Estimates, from a fitted model

For each compound: ML-estimated index of refraction; ML-estimated thermal conductivity κ [W/(cm K)]
Dy2BaSe4: 2.59 0.0134
CdBr2O6: 1.78 0.0168
Na3CrC6N6: 1.57 0.0204
Pb2MgF6: 1.71 0.0121
S2C8Br3O2F9: 1.66 0.0116
Sr3Mg15Zn4Se2S20: 2.22 0.0138
Ca3Ge2O7: 1.72 0.0306
GeAs2H8CF7: 1.54 0.0113